Properties predicted by machine learning for materials that may not exist:

## monoclinic B3Li3Nd2O9 (#14)
ML-r2SCAN+rVV10 results
average volume per atom: 10.4 Å³/atom

## orthorhombic Pd5Sb2Sr (#71)
ML-DFT (r2SCAN) results
average volume per atom: 20.4 Å³/atom

## Y4Zr2TaBC3 (P-43m)
ML-DFT (r2SCAN) results
average volume per atom: 18.9 Å³/atom

## trigonal Cr2O8Si2Sn (#165)
ML-DFT (r2SCAN) results
average volume per atom: 11.9 Å³/atom

## tetragonal Mg4NiO5 (#87)
ML-r2SCAN+U results
average volume per atom: 9.27 Å³/atom

## hexagonal Al5Y (#194)
ML-DFT (r2SCAN) results
average volume per atom: 18.6 Å³/atom

## Al4Ga8Fe2Ag4Os (P6422)
ML-DFT (r2SCAN) results
average volume per atom: 15.8 Å³/atom

## hexagonal OSc3 (#182)
ML-DFT (PBEsol) results
average volume per atom: 17.5 Å³/atom

## orthorhombic Ho2S5Zr (#63)
ML-DFT (r2SCAN) results
average volume per atom: 25.6 Å³/atom

## monoclinic Cd4Cl12CsFr3 (#6)
ML-r2SCAN+rVV10 results
average volume per atom: 29.7 Å³/atom

## orthorhombic AuCSbSc4 (#63)
ML-DFT (r2SCAN) results
average volume per atom: 20.1 Å³/atom

## cubic Br6Cs2Pd (#225)
ML-r2SCAN+rVV10 results
average volume per atom: 32.6 Å³/atom

## cubic CIr6Sc2 (#225)
ML-DFT (PBEsol) results
average volume per atom: 13.9 Å³/atom

## orthorhombic CGa4N4Si (#36)
ML-hybrid DFT (HSE06) results
average volume per atom: 11.1 Å³/atom

## Sc2CuHgC (P4/mmm)
ML-DFT (r2SCAN) results
average volume per atom: 16.2 Å³/atom

## cubic LaNi4Ti (#216)
ML-DFT (r2SCAN) results
average volume per atom: 14.2 Å³/atom